# Neural-network predictions (not simulated directly)

When Cl_i in CaGe3O4 (P-62c, hexagonal) is calculated with ML-r2SCAN, against HSE06's band edges, the defect's deepest level, from the nearer band edge is 1.21 eV.